Formula & Symmetry & Method & Elastic constant (C11) [GPa] \\
\hline
CaRhPdZn & F-43m & ML-r2SCAN & 146 \\